Machine-learning estimates, not calculations

{"compound": "Li(110)/Hf-terminated SrHfO₃(101)", "method": "estimated r2SCAN+rVV10", "remark": "this method failed a lab check: a work of adhesion's change between two substrates", "ideal work of separation (W_sep) [J/m^2]": 1.28}
{"compound": "monoclinic Pd₅B₂(100)/cubic YIr₂(110) interface", "method": "estimated r2SCAN+rVV10", "separation work [J/m^2]": 3.77}
{"compound": "cubic TiC(100)/orthorhombic Ag₃Sn(001) interface", "method": "estimated r2SCAN+rVV10", "separation work [J/m^2]": 1.6}
{"compound": "cubic ScAl₃(111)/α-Pt₂Si(100) interface", "method": "estimated r2SCAN+rVV10", "separation work [J/m^2]": 3.16}
{"compound": "tetragonal Ti₂N(111)/trigonal MgBe₂N₂(101̄1) interface", "method": "estimated r2SCAN+rVV10", "remark": "this method failed a lab check: work of separation", "separation work [J/m^2]": 2.8}
{"compound": "fcc Rh(100)/brownmillerite Ba₂In₂O₅(100) interface", "method": "estimated r2SCAN+rVV10", "remark": "this method failed a lab check: work of separation", "separation work [J/m^2]": 2.47}
{"compound": "R-3m NaHF2(01-12) on I4/mcm BaTe2(112)", "method": "estimated r2SCAN+rVV10", "separation work [J/m^2]": 0.38}
{"compound": "antiperovskite Na₃OCl(110)/chalcopyrite CuInTe₂(103) interface", "method": "estimated r2SCAN+rVV10", "separation work [J/m^2]": 0.71}
{"compound": "hexagonal FeSn(0001)/cubic LuS(100) interface", "method": "estimated r2SCAN+rVV10", "separation work [J/m^2]": 1.85}
{"compound": "Pmmn RuB2(001) on Cmcm BaPd(010)", "method": "estimated r2SCAN+rVV10", "separation work [J/m^2]": 2.25}
{"compound": "Bi(0001)/CdF₂(111)", "method": "estimated r2SCAN+rVV10", "remark": "this method failed a lab check: a work of adhesion's change between two substrates", "ideal work of separation (W_sep) [J/m^2]": 0.41}
{"compound": "rutile IrO₂(110)/tetragonal MgF₂(100) interface", "method": "estimated r2SCAN+rVV10", "remark": "this method failed a lab check: work of separation", "separation work [J/m^2]": 0.78}